Machine-learning estimates, not calculations

* polar orthorhombic HfO2, Na_Hf-Co_i pair: estimated HSE06 (remark: shallow levels aren't counted) transition level above valence band (+3/+2) 0.41 eV
* C (Fd-3m), one P atom in place of a host C atom as a nearest neighbour of Bi substituting for C: ML-estimated HSE06 binding energy (positive if they attract) (Fermi level at mid-gap) -1.69 eV
* zinc-blende GaAs, S on As's site next to W on Ga's site: surrogate HSE06 binding energy (positive if they attract) (between neutral defects) 0.89 eV
* monoclinic ZrO2 (P21/c), As_O-Cr_i pair: estimated HSE06 (remark: shallow levels aren't counted) ε(+2/+1) above the valence band maximum 2.22 eV
* bulk 2H-WS2, nearest-neighbour configuration of an extra Fe atom between lattice sites and Se on the S sublattice: ML-estimated HSE06 (remark: shallow levels aren't counted) thermodynamic +2/+1 level above the valence band 0.3 eV
* 4H-SiC, B_Si substitution next to an O atom occupying a Si site: estimated HSE06 binding energy evaluated at the conduction band's bottom 0.14 eV
* diamond cubic Si, interstitial Fe atom with an extra Co atom between lattice sites as its nearest neighbour: ML-estimated HSE06 binding energy (positive if they attract) (Co_i(+1) + Fe_i(+1) → Co_i–Fe_i(+2)) -0.18 eV
* wurtzite ZnO (P63mc), complex of substitutional Cu on the Zn sublattice and substitutional Re on the Zn sublattice: surrogate HSE06 (remark: shallow levels aren't counted) transition level for +1/0 relative to the VBM 2.33 eV
* wurtzite GaN, Ti in place of one Ga atom paired with interstitial F: ML-estimated HSE06 pair binding energy (Ti_Ga(+1) + F_i(+1) → Ti_Ga–F_i(+2)) -0.01 eV
* rhombohedral perovskite LaAlO3, interstitial Li atom adjacent to Sb substituting for La: ML-HSE06 (remark: shallow levels aren't counted) +3/+1 level below the conduction band minimum 2.35 eV
* BN (F-43m), migration of interstitial Cu, zinc-blende, charge 0: ML-estimated r2SCAN kinetic barrier to long-range diffusion 0.54 eV
* β-Ga2O3, complex of a Ca_Ga substitution and interstitial Be: ML-predicted HSE06 (remark: shallow levels aren't counted) transition level above valence band (+2/+1) 0.18 eV
* germanium, Li on Ge's site next to Sn on Ge's site: ML-estimated HSE06 association energy for Li_Ge(-1) + Sn_Ge(0) → Li_Ge–Sn_Ge(-1) 0.45 eV
* α-quartz SiO2, Br at a site normally held by O and As substituting for Si side by side: ML-estimated HSE06 binding energy of the pair in charge state 0 2.91 eV
* Si2N2O (Cmc21), complex of F on the O sublattice and substitutional Ba on the Si site at nearest-neighbour separation: ML-HSE06 (remark: shallow levels aren't counted) ε(+2/+1) referenced to the valence band edge 0.11 eV
* α-Al2O3 (R-3c), nearest-neighbour configuration of one F atom in an interstitial position and Fe substituting for Al: surrogate HSE06 (remark: shallow levels aren't counted) +1/0 level below the conduction band minimum 7.08 eV
* wurtzite AlN, complex of chlorine in place of one nitrogen atom and an antimony atom occupying an aluminum site: ML-estimated HSE06 binding energy (positive if they attract) (Cl_N(0) + Sb_Al(-2) → Cl_N–Sb_Al(-2)) 2.28 eV
* In0.5Ga0.5As, with In and Ga in alternate (001) planes (the real alloy is mostly random), Sn occupying one In site next to the Cl_As substitutional defect: surrogate HSE06 binding energy (positive if they attract) (Cl_As(+1) + Sn_In(+1) → Cl_As–Sn_In(+2)) -0.19 eV
* β-Si3N4, Y on the Si site beside a Cd atom occupying a Si site: ML-predicted HSE06 (remark: shallow levels aren't counted) CBM-referenced depth of ε(0/-1) 4.83 eV
* B1 MgO, F on O's site next to Ge on Mg's site: ML-predicted HSE06 binding energy (positive if they attract) (F_O(+1) + Ge_Mg(-2) → F_O–Ge_Mg(-1)) 1.68 eV
* zinc-blende ZnSe (F-43m), La occupying one Zn site paired with a single Cr interstitial at nearest-neighbour distance: ML-HSE06 association energy for La_Zn(+1) + Cr_i(+1) → La_Zn–Cr_i(+2) -0.21 eV
* zinc-blende InP, nearest-neighbor pair of antimony on the indium site and a phosphorus atom occupying an indium site: ML-estimated HSE06 complex binding energy for total charge +2 0.31 eV
* hexagonal GeO2, extra, interstitial Mn atom beside a Fe_i interstitial: ML-HSE06 (remark: shallow levels aren't counted) transition level above valence band (+3/+2) 2.06 eV
* zinc-blende ZnS (F-43m), S_Zn-C_i pair: ML-estimated HSE06 defect-pair binding energy for S_Zn(-1) + C_i(0) → S_Zn–C_i(-1) 2.33 eV
* hexagonal La2O3, nearest-neighbour pair of the N-on-O substitution and the Cl-on-O substitution: surrogate HSE06 complex binding energy for total charge +3 0.17 eV
* ZnTe (F-43m), migration of interstitial N, zinc-blende, charge +1: surrogate r2SCAN migration enthalpy 0.79 eV
* cubic Y2O3, first-neighbour pair formed by Mg at a site normally held by Y and In occupying one Y site: ML-HSE06 complex binding energy for total charge -1 0.1 eV
* rutile SnO2 (P42/mnm), La_Sn-F_i pair: ML-estimated HSE06 (remark: shallow levels aren't counted) +1/0 charge-state transition energy above the VBM 0.39 eV